README: all listed values are machine-learned estimates of what the stated method would give and should not be cited as calculations or measurements. Some random noise has been added.

The ML-estimated HSE06 number for the interstitial binding energy (relative to the existing neutral cluster and a distant neutral interstitial, positive if bound) of the complex formed when Mo at an interstitial site joins a monovacancy with three Mg substituted in its first shell in diamond-cubic germanium is 2.6 eV.
Using ML-estimated r2SCAN+rVV10, we find that the separation energy per unit area (after relaxation, impurity kept on the side that minimizes the energy) for CuZn(110) on CoSi(110) with 10.2 atoms of F per square nanometre trapped beneath the film (remark: this method has passed no lab check, and failed one on pairs that react) is about 0.5 J/m².
With ML-estimated r2SCAN, the dopant segregation energy (positive if the dopant prefers the semiconductor interior to every interface site) for an interstitial Pd atom in the interfacial region of Yb/Ge(111) (remark: an idealized interface) is -2.89 eV.
The ML-estimated HSE06 value of the interstitial trapping energy for the complex formed when interstitial vanadium joins a vacancy with four Te on neighbouring lattice sites in diamond cubic silicon (remark: all defects neutral) is 0.50 eV.
Turning to N on Si's site next to Sc on Ge's site in zinc-blende SiGe (F-43m, an ordered alloy), the ML-estimated HSE06 association energy for neutral defects (positive if bound) amounts to 3.2 eV.
For the W(110)/V-ended V3Si(001) boundary decorated with an amount of F equivalent to 1/2 ML (remark: this method has passed no lab check, and failed one on pairs that react), the interfacial work of separation at the ML-estimated r2SCAN+rVV10 level of theory is 1.5 J/m².
What does ML-estimated HSE06 give for the Eb for neutral pair from neutral constituents (positive = bound) of the bismuth-chlorine pair (Bi_{O}–Cl_{O}) in anatase titanium(IV) oxide (I4_1/amd)? 2.5 eV.
The entry for an extra Na atom between lattice sites at the interface that Si(110) forms with Mo3Si (remark: an idealized interface) records the ML-estimated r2SCAN interfacial dopant segregation energy as -1.2 eV.
